Properties predicted by machine learning for materials that may not exist

cubic ThSiTe in Fm-3m, cubic by ML-r²SCAN+rVV10 -> reflectance (dip in reflectance) 31 %
tetragonal Ta5Sn2Si in I4/mcm, tetragonal by ML-DFT (r2SCAN) -> reflectance (dip in reflectance) 46 %
tetragonal ReNi in P4/mmm, tetragonal by ML-DFT (r2SCAN) -> reflectance (dip in reflectance) 58 %
tetragonal ZrCoPd5 in P4/mmm, tetragonal by ML-DFT (r2SCAN) -> reflectance (dip in reflectance) 53 %
orthorhombic CaMg6Ga6 in Immm, orthorhombic by ML-DFT (r2SCAN) -> reflectance (dip in reflectance) 72 %
tetragonal Ac2OCSb in P4/mmm, tetragonal by ML-DFT (r2SCAN) -> reflectance (dip in reflectance) 26 %
rhombohedral La2Ho6As3S5 in R-3m, rhombohedral by ML-r²SCAN+rVV10 -> reflectance (dip in reflectance) 9 %
tetragonal Ti3NbMn2 in P4/mmm, tetragonal by ML-DFT (r2SCAN) -> reflectance (dip in reflectance) 51 %